Estimated by a model fitted to DFT

Pm-3m MgAg(100) on Pa-3 CoS2(100) was studied in surrogate r2SCAN+rVV10, where its work of separation equals 2 J/m².

Within surrogate r2SCAN+rVV10, ZrW2 (110) (Fd-3m) on top of CdTe (110) (F-43m) (remark: this method failed a lab check: work of separation) is found to have a work of separation of 2.19 J/m².

Within surrogate r2SCAN+rVV10, Zn2SnO4 (001) (Imma) [spinel (100)] on top of CsF (100) (Fm-3m) is found to have a work of separation of 0.94 J/m².

ZnTe (110) (F-43m) on top of Rh2S3 (010) (Pbcn) was studied in surrogate r2SCAN+rVV10, where its work of separation equals 0.96 J/m².

Within surrogate r2SCAN+rVV10, KCl (100) (Fm-3m) on top of SiO2 (001) (I-42d) is found to have a work of separation of 0.68 J/m².

Dy (10-10) (P6_3/mmc) on top of K2SO4 (001) (Pnma) was studied in surrogate r2SCAN+rVV10 (remark: this method failed a lab check: work of separation), where its work of separation equals 0.78 J/m².

YMg (110) (Pm-3m) on top of YScO3 (100) (Pnma) was studied in surrogate r2SCAN+rVV10 (remark: this method failed a lab check: work of separation), where its work of separation equals 1.98 J/m².

BaZnO2 (01-12) (P3_121) on top of LiAlGe (110) (F-43m) was studied in surrogate r2SCAN+rVV10, where its work of separation equals 1.24 J/m².